Estimates for ideal, clean interfaces

cubic NiMnSb (100) grown on rhombohedral Ni3Se2 (10-11) by surrogate r2SCAN+rVV10 → ideal work of separation (W_sep) 2.2 J/m2